| Compound | Symmetry | Method | Predicted VBM–CBM gap [eV] |
|---|---|---|---|
| rhombohedral YAgTeS | R-3m, #166 | ML-HSE06 | 2.18 |